Machine-learning estimates, not calculations

{"compound": "HfZrO4", "space_group": "Pc", "system": "La on Zr's site next to P on Zr's site, an ordered alloy", "method": "surrogate HSE06 hybrid DFT", "pair binding energy for neutral pair from neutral constituents (energy released on pairing) [eV]": 4.57}